Surrogate-model predictions

[estimated r²SCAN+rVV10] NaNO₃(101̄4)/CaGeN₂(100): work of separation = 0.8 J m-2
[estimated r²SCAN+rVV10] K₂PtCl₄(001)/Ba₂ZrS₄(001): work of separation = 0.3 J m-2
[estimated r²SCAN+rVV10] VH₂(111)/CoPt(100): work of separation = 3.9 J m-2
[estimated r²SCAN+rVV10] Cu(001) coating on BaWO₄(001) (remark: this method failed a lab check: a work of adhesion's change between two substrates): work of separation = 0.7 J m-2
[estimated r²SCAN+rVV10] Pt(111)/ZrSi(001): work of separation = 4.7 J m-2
[estimated r²SCAN+rVV10] Fm-3m TaC(100) on Amm2 KNbO3(010) (remark: this method failed a lab check: work of separation): work of separation = 1.3 J m-2
[estimated r²SCAN+rVV10] TaC(100)/Cd(101̄1): work of separation = 1.2 J m-2
[estimated r²SCAN+rVV10] PtSe₂(0001)/Cu₃Sn(021): work of separation = 0.8 J m-2
[estimated r²SCAN+rVV10] RuAl(100)/CuInTe₂(001) (remark: this method failed a lab check: work of separation): work of separation = 2.9 J m-2
[estimated r²SCAN+rVV10] Cmcm Fe3Al2Si4(001) on I4/mcm TiSb2(110): work of separation = 2.4 J m-2
[estimated r²SCAN+rVV10] YSi(001)/BAs(110) (remark: this method failed a lab check: work of separation): work of separation = 1.4 J m-2
[estimated r²SCAN+rVV10] AgCl(100)/Ca₄As₂O(001): work of separation = 1.2 J m-2
[estimated r²SCAN+rVV10] LaPt₂(111)/MoN(112̄0): work of separation = 3.5 J m-2
[estimated r²SCAN+rVV10] Al(100)/Y₂C₃(110): work of separation = 2 J m-2
[estimated r²SCAN+rVV10] CuGaTe₂(110)/KDyS₂(101̄4): work of separation = 0.4 J m-2
[estimated r²SCAN+rVV10] RuO₂(100)/Nb₃Te₄(101̄0): work of separation = 1.8 J m-2
[estimated r²SCAN+rVV10] Fm-3m Cu(100) on P63/mmc Cr2AlC(10-10): work of separation = 2.4 J m-2
[estimated r²SCAN+rVV10] Mo₃Si(100)/FePt(001): work of separation = 4.5 J m-2
[estimated r²SCAN+rVV10] NbIr(100)/BaCu₄S₃(010) (remark: this method failed a lab check: work of separation): work of separation = 2.2 J m-2
[estimated r²SCAN+rVV10] Al₄C₃(0001)/Ba₂In₂O₅(100): work of separation = 1.4 J m-2
[estimated r²SCAN+rVV10] Ir(111) coating on VB(111) (remark: this method has passed no lab check, and failed one on pairs that react): work of separation = 5.1 J m-2
[estimated r²SCAN+rVV10] HfRu(100)/Ba₃V₂O₈(011̄2) (remark: this method failed a lab check: work of separation): work of separation = 1.3 J m-2
[estimated r²SCAN+rVV10] Hf₂Si(001)/ZrB₂(101̄1): work of separation = 4.5 J m-2
[estimated r²SCAN+rVV10] cubic CsPbBr₃(110)/monoclinic Al₂O₃(100): work of separation = 0.3 J m-2
[estimated r²SCAN+rVV10] ScPd₃(111)/Sn(100): work of separation = 2.4 J m-2
[estimated r²SCAN+rVV10] AgMg(110) on BeAl2O4(101) (olivine structure) (remark: this method failed a lab check: a work of adhesion's change between two substrates): work of separation = 1.4 J m-2
[estimated r²SCAN+rVV10] PbTe(100)/BP(100): work of separation = 1.6 J m-2
[estimated r²SCAN+rVV10] CuPd(110) coating on CaTiO₃(001) (remark: this method failed a lab check: a work of adhesion's change between two substrates): work of separation = 1.2 J m-2
[estimated r²SCAN+rVV10] V₃B₂(110)/NiFe₂O₄(100) [spinel (110)] (remark: this method failed a lab check: work of separation): work of separation = 3.8 J m-2
[estimated r²SCAN+rVV10] CoGe₂(111)/Ir₃Si(110): work of separation = 4.3 J m-2
[estimated r²SCAN+rVV10] Nb₂Se(001)/SrAgP(101̄2) (remark: this method failed a lab check: work of separation): work of separation = 1 J m-2
[estimated r²SCAN+rVV10] Hf(0001) coating on SrO-terminated SrTiO₃(001) (remark: this method failed a lab check: a work of adhesion's change between two substrates): work of separation = 1.5 J m-2